crystal, symmetry, case, theory, remark, result
BaZn3Sn2O8, "P-1, #2", -, ML-r2SCAN, -, elastic shear modulus 40.8 GPa
Ba2BeP2, "Cmc21, #36", -, ML-r2SCAN+rVV10, -, compression modulus 42.1 GPa
BaCuBe(111) slab, "Cmcm, #63", -, ML-r2SCAN, -, E_surf 0.50 J/m^2
rooseveltite (bismuth arsenate), -, C substituting for Bi, ML-HSE06, further charges may be stable, ε(0/-) − E_v 2.43 eV
amorphous Ti63Ge23La14 oxide, -, -, ML-r2SCAN, a learned potential made the glass, ε(0) 21.4
PdTa4Zn5, C2/m, (10-1) surface, ML-r2SCAN, -, workfunction 4.25 eV
amorphous SmO0.91N0.39 on top of GaN, -, -, ML-r2SCAN with hybrid band edges, a learned potential made the glass; this method failed a lab check; 4f levels left out, ΔE_c (insulator relative to the semiconductor) 0.57 eV
B2Pd2O5, "P42/m, #84", B on the Pd site, ML-r2SCAN with HSE06 band edges, further charges may be stable, ε(+/0) − E_v 1.92 eV
VMnPd3, "C2/c, #15", -, ML-r2SCAN, -, intraband plasma frequency 2.64 eV
ErGa6, "Pm-3m, #221", -, ML-r2SCAN, -, intraband plasma energy at the r2SCAN level 5.64 eV
Tm2MoO6, I-42m, "(103) surface, from the bulk band edges", ML-HSE06, 4f levels left out, VBM depth below vacuum 8.13 eV
KAuF4, I4/mcm, -, ML-r2SCAN, -, ε_s 4.19